Machine-learning estimates, not calculations

ML-r2SCAN predicts that the -3 state of the interstitial N atom in zinc-blende CdTe has a hopping barrier for long-range diffusion of 1.35 eV.